Properties predicted by machine learning for materials that may not exist

an ML model of a dielectric-dependent hybrid+SOC run on KTaO3/LaAl0.25Y0.75O3 on K0.5Na0.5TaO3(001) (remark: this method failed a lab check) finished: ΔEc (LaAl0.25Y0.75O3 relative to KTaO3) = 3.10 eV
an ML model of a dielectric-dependent hybrid+SOC run on CaHfO3/KSbO3 heterostructure, pseudomorphic on SrTiO3(001) (remark: this method failed a lab check) finished: ΔEc (KSbO3 relative to CaHfO3) = -4.04 eV
an ML model of a dielectric-dependent hybrid+SOC run on Sr0.5Ca0.5SnO3/LaGa0.25Sc0.75O3 on SrTiO3(001) (remark: this method failed a lab check) finished: ΔEc (LaGa0.25Sc0.75O3 relative to Sr0.5Ca0.5SnO3) = 2.30 eV
an ML model of a dielectric-dependent hybrid+SOC run on Ba0.5Pb0.5SnO3/Ba0.5Sr0.5HfO3 heterostructure, pseudomorphic on Ba0.5Pb0.5TiO3(001) (remark: this method failed a lab check) finished: ΔEc (Ba0.5Sr0.5HfO3 relative to Ba0.5Pb0.5SnO3) = 2.38 eV
an ML model of a dielectric-dependent hybrid+SOC run on β-AlIn0.25Ga0.75O3/β-AlGaO3 on β-Al0.25In0.5Ga1.25O3(010) (remark: this method failed a lab check) finished: ΔEc (β-AlGaO3 relative to β-AlIn0.25Ga0.75O3) = 0.37 eV
an ML model of a dielectric-dependent hybrid+SOC run on KTa0.5Nb0.5O3/La0.5Y0.5Sc0.5In0.5O3 on SrTiO3(001) (remark: this method failed a lab check) finished: ΔEc (La0.5Y0.5Sc0.5In0.5O3 relative to KTa0.5Nb0.5O3) = 3.30 eV
an ML model of a dielectric-dependent hybrid+SOC run on NaTaO3/Ba0.5Sr0.5Zr0.25Ti0.75O3 heterostructure, pseudomorphic on PbZr0.5Sn0.5O3(001) (remark: this method failed a lab check) finished: ΔEc (Ba0.5Sr0.5Zr0.25Ti0.75O3 relative to NaTaO3) = -0.35 eV
an ML model of a dielectric-dependent hybrid+SOC run on PbHf0.25Sn0.75O3/Ba0.5Pb0.5SnO3 heterostructure, pseudomorphic on NaNbO3(001) (remark: this method failed a lab check) finished: ΔEc (Ba0.5Pb0.5SnO3 relative to PbHf0.25Sn0.75O3) = -0.57 eV
an ML model of a dielectric-dependent hybrid+SOC run on Sr0.5Ca0.5SnO3/LaLuO3 heterostructure, pseudomorphic on SmAlO3(001) (remark: this method failed a lab check) finished: ΔEc (LaLuO3 relative to Sr0.5Ca0.5SnO3) = 2.67 eV
an ML model of a dielectric-dependent hybrid+SOC run on AgTaO3/KTaO3 on SrTiO3(001) (remark: this method failed a lab check) finished: ΔEc (KTaO3 relative to AgTaO3) = -0.19 eV
an ML model of a dielectric-dependent hybrid+SOC run on NaTaO3/La0.5Y0.5Al0.5Sc0.5O3 heterostructure, pseudomorphic on LaInO3(001) (remark: this method failed a lab check) finished: ΔEc (La0.5Y0.5Al0.5Sc0.5O3 relative to NaTaO3) = 2.22 eV
an ML model of a dielectric-dependent hybrid+SOC run on AgTaO3/Ba0.5Sr0.5GeO3 heterostructure, pseudomorphic on SrTi0.75Ge0.25O3(001) (remark: this method failed a lab check) finished: ΔEc (Ba0.5Sr0.5GeO3 relative to AgTaO3) = -2.02 eV